Estimates, from a fitted model

Columns: ML-estimated fundamental band gap [electronvolts]; ML-estimated bulk modulus [GPa]
SmTl₉Se₆ 0.72 28
Cs₁.₆Rb₀.₄SnCl₆ 4.58 10
Al₆Cu₆Sn₁₁Se₆S₂₀ 1.53 46
K2Ba0.04Mn0.96S2 2.82 27
BiSeCl 1.52 30
Cu₀.₆₃₅Ga₀.₅₅₈Al₀.₀₆₂Ge₀.₃₇₅S₂ 2.36 63
MgZrHgS4 2.05 67
CaTm₂O₄ 5.58 120
Li₂LaSeF₃ 4.42 60
K₄P₂O₇ 6.31 35
Ba₂BeWO₆ 3.60 140
CaIBrO2 3.39 32
Ba₃CrTbS₆ 1.52 59
Li₀.₅Ge₀.₉₇Si₀.₀₃Pb₁.₇₅S₄ 2.05 34
In₀.₈Al₀.₆₂As₀.₂P₀.₃₈ 1.09 57
Sm₁.₉₅Eu₀.₀₅SO₂ 4.39 120
SrLaBrO₂ 4.94 64
ZnSc₂O₂.₁Se₁.₉ 2.06 100
NaNbO₅Si 4.13 90
Y₀.₉Sc₀.₁N 1.63 180
Bi₄NCl₃O₄ 2.62 49
Fe(PS2)2 (P42/mbc) 1.63 30
NaNb3(BiO3)4 3.05 90
PdS₀.₄Se₁.₆ 0.61 42
RbGe₃P₃ 1.82 25
Bi₁.₂₄Sb₀.₇₆Te₁.₆Se₁.₄ 0.21 44
NaPSe₂ 2.07 21
Te0.2Sb0.81Ga0.8Cd0.19 0.78 54
KNdSe₂O₆ 4.64 38
ZrAu(PS3)2 1.87 27
Si₀.₅₇Ti₀.₄₃CdO₃ 3.65 140
LiZn2GaS4 3.72 63